O8 Rb3 Sc3 Tc1 [R-3m] | ML-r2SCAN | hole mass 5 m_e
Sb2 Sr2 Zn1 [Cmc21] | ML-r2SCAN+rVV10 | mean electron effective mass 0.26 m_e
La2SiO5(010) (P21/c)/RbYS2(0001) (R-3m) | ML-r2SCAN+rVV10 with HSE06 band edges | valence offset (film less substrate) -3.3 eV
GaN/Ge0.8Mg0.2O1.8 interface | ML-r2SCAN with hybrid band edges (remark: a learned potential made the glass; this method failed a lab check) | electron barrier 1.1 eV
ordered Ga0.8Al0.2Sb [R3m], substitutional magnesium on the gallium site (Mg_Ga) | ML-r2SCAN+rVV10 with HSE06 band edges (remark: further charges may be stable) | transition level above valence band (0/-1) 0.0 eV
Ag1 Al1 S4 Zn2 [I-4] | ML-r2SCAN, quasi-harmonic to first order | mean linear thermal expansion at 300 K by r2SCAN 7 10⁻⁶/K
Ba4 Sb2 Te1 [Pnma] | ML-r2SCAN+rVV10 | shear modulus 15 GPa
Hf2TaRh [P4/mmm], Ta and Hf on each other's sites, charge: 0 | ML-r2SCAN | energy to exchange two nearby atoms 0.2 eV
RhO2 contact on AlGaSb2(001) | ML-r2SCAN | interface energy -5.3 J/m²
FeRhPtCu [F-43m] | ML-r2SCAN (remark: without LO-TO splitting) | highest zone-center phonon frequency 240 cm-1
Ca5 Fe5 O14 [C2/m], (100) face | ML-r2SCAN | surface energy 1.2 J/m2
Pd(111)–monazite-type LaPO4(001) interface | ML-r2SCAN+rVV10 (remark: this method failed a lab check) | work of separation 0.9 J/m²
Ag1 Ba2 Pt4 Zn3 [P-4m2] | ML-r2SCAN | formation energy -0.6 eV/atom
Bi1 O32 Ti15 [P1] | ML-PBE0 | predicted band gap 2.4 eV
YBAlON glass (21.4 at.% Y, 17.7 at.% B, 6.4 at.% Al, 27.3 at.% O and 27.3 at.% N) | ML-r2SCAN+rVV10 (remark: a learned potential made the glass) | Young's modulus 107 GPa
Ca3YGa4Pt2 [P-3m1] | ML-r2SCAN | plasma frequency 3.5 eV